Estimates, from a fitted model

# ML-estimated atomic volume [Å³ per atom]; ML-estimated formation enthalpy [eV/atom]; ML-estimated Debye temperature θ_D [K]; ML-estimated polycrystalline shear modulus [GPa]; ML-estimated melting point [K]
Rb₆BrO₂NF₄ = 23.9, -2.1, 173, 8.3, 738
PrMnN₄ = 12.31, -0.54, 420, 59, 1437
BaRu2P2 = 19.69, -1.0, 322, 54, 1814
Ca₃MgGe₂O₈ = 13.07, -2.9, 509, 52, 1924
Nb₂Te₄Br₁₀O = 31.4, -0.8, 131, 7.7, 577
Mg₃BSe₃Cl₃ = 23.5, -1.5, 228, 13.4, 924
Co3Ni18H9S3Br9O16 = 13.86, -1.0, 282, 23.9, 1099
SrRu₂Ge₂ = 19.16, -0.52, 290, 52, 1612
Nd2Ge2S [P4/mbm] = 23.1, -1.4, 306, 46.9, 1841
Hf3P = 19.07, -0.9, 246, 71, 2319
Ca₃Al₂Ag₂F₁₄ = 13.08, -3.5, 382, 29.5, 1079
Se₆VZr₃ = 22.4, -1.4, 258, 34.1, 1721
Na₃H₂RuSe₆ = 22.4, -0.57, 171, 8.8, 638
RbCu₂H₃P₂O₈F₂ = 11.57, -1.9, 372, 24.4, 888
CaSm₂CoO₅ = 13.11, -3.1, 401, 65, 2097
Ba2Te4H6ClO4 [C2] = 18.96, -1.2, 191, 11.2, 728
N2TeS2Cl2 = 23.2, 0.10, 165, 7.0, 396
Mn₂H₄SO₆ = 10.22, -1.5, 412, 23.1, 857
MgSeO₄ = 12.03, -1.7, 482, 45.6, 1164
Mg₂CaPd₃O₆ = 11.27, -1.9, 455, 64, 1726
Fe2P4H2S5O18 = 13.12, -1.7, 383, 23.4, 729
Cu₀.₄₂Ag₀.₅₈InTe₂ = 31.4, -0.31, 173, 16.4, 1011
InH₂C₄O₄ = 11.61, -0.80, 286, 12.4, 700
RbHg4Si6 [P-6m2] = 22.4, 0.00, 210, 23.4, 848